ML-r²SCAN+rVV10 gives amorphous 54ZrO<sub>2</sub>–46SiO<sub>2</sub> (mol%) (remark: a learned potential made the glass) a Young's modulus of 94 GPa. ML-r²SCAN+rVV10 gives amorphous Ag42Te58 (remark: a learned potential made the glass) a Young's modulus of 34 GPa. ML-r²SCAN+rVV10 gives amorphous 53HfO<sub>2</sub>–36.5SiO<sub>2</sub>–6.1Nb<sub>2</sub>O<sub>5</sub>–4.4La<sub>2</sub>O<sub>3</sub> (mol%) (remark: a learned potential made the glass) a Young's modulus of 97 GPa. ML-r²SCAN+rVV10 gives amorphous 50.9Al<sub>2</sub>O<sub>3</sub>–21.6Lu<sub>2</sub>O<sub>3</sub>–27.6SiO<sub>2</sub> (mol%) (remark: a learned potential made the glass) a Young's modulus of 120 GPa.